Estimated by a model fitted to DFT

TmTl(110)/iron trigallide (101) stack / ML-predicted r²SCAN+rVV10 (remark: this method failed a lab check: work of separation) / interface separation energy 2.31 J/m2